Machine-learning estimates, not calculations

P6/mmm AlB2(10-11) on P42/mnm CoGa3(001)
functional: ML-predicted r2SCAN+rVV10
work of separation: 2.9 J/m²